Calculated results with some random noise added

approximate HSE06 predicts that S on N's site next to interstitial H in wurtzite GaN [P63mc] has a binding energy (positive if they attract) (S_N(+1) + H_i(-1) → S_N–H_i(0)) of 0.66 eV. approximate HSE06 gives the Ga_Si–Ga_Si complex in alpha-quartz silicon(IV) oxide [P3₂21, #154] (remark: the host may rearrange around Ga_Si–Ga_Si(+1)) a binding energy (positive if they attract) (Ga_Si(0) + Ga_Si(+1) → Ga_Si–Ga_Si(+1)) of 0.87 eV. approximate HSE06 predicts that Nb on Hf's site next to a vacancy of O in monoclinic HfO2 [P21/c] has a binding energy (positive if they attract) (Nb_Hf(-1) + v_O(-1) → Nb_Hf–v_O(-2)) of 0.25 eV. approximate HSE06 predicts that the Hᵢ–Hᵢ complex in wurtzite zinc monoxide [P6₃mc, #186] has a binding energy (positive if they attract) (Fermi level at the conduction band's bottom) of 0.18 eV. approximate HSE06 predicts that the S_O–Mg_Ga complex in β-gallium sesquioxide [C2/m, #12] (remark: S_O(+4) may not be converged; the host may rearrange around S_O(+4)) has a binding energy (positive if they attract) (Mg_Ga(-1) + S_O(+4) → Mg_Ga–S_O(+3)) of 1.71 eV. approximate HSE06 gives As on Si's site next to Ga on Si's site in diamond cubic Si [Fd-3m] a binding energy (positive if they attract) (Fermi level at the valence band's top) of 0.47 eV. approximate HSE06 predicts that the Ge_In–C_O complex in bixbyite diindium trioxide [Ia-3, #206] has a binding energy (positive if they attract) (between neutral defects) of 0.82 eV. approximate HSE06 predicts that the Zr_Al–La_Al complex in alpha-aluminum(III) oxide [R-3c, #167] has a binding energy (positive if they attract) (La_Al(0) + Zr_Al(+1) → La_Al–Zr_Al(+1)) of -0.02 eV. approximate HSE06 predicts that the Cᵢ–Mg_Si complex in 4H-carborundum (remark: Mg_Si–C_i can rearrange into a lower defect) has a binding energy (positive if they attract) (Fermi level at the conduction band's bottom) of 0.1 eV.